A fitted model's guesses for materials that may not exist (not simulated directly):

With ML-HSE, we obtain for Zr24N31 in Pm a predicted E$_{gap}$ of 0.00 eV.